Values estimated by a neural network for materials that may not exist (not simulated directly):

| compound | functional | remark | ideal work of separation with unrelaxed surfaces [J m⁻²] |
|---|---|---|---|
| crystalline Ti<sub>3</sub>YN<sub>4</sub> on Al<sub>2</sub>O<sub>3</sub>, with 7 O/nm² at the interface | ML-r2SCAN | a learned potential made the glass | 4.02 |
| Sb<sub>3</sub>Ti on ZrO<sub>2</sub>, with 7 O/nm² at the interface | ML-r2SCAN | a learned potential made the glass | 3.11 |
| crystalline HfRu on Al<sub>2</sub>O<sub>3</sub> | ML-r2SCAN | a learned potential made the glass | 3.48 |
| IrY on amorphous ZrO2 | ML-r2SCAN | a learned potential made the glass | 3.56 |